# Properties predicted by machine learning for real and hypothetical materials (not calculations)

We ran ML-r2SCAN on YGa₇N₈ (Cm) and found that its mean electron mass is 0.212 m_e. When C2H8BiGeNS4 (P21) is calculated with ML-r²SCAN+rVV10, the mean electron mass is 1.14 m_e.